A fitted model's guesses for materials that may not exist:

amorphous Ge26Sb36Hf6Te32 was studied in ML-r2SCAN+rVV10 (remark: a learned potential made the glass), where its Young's modulus E equals 33 GPa.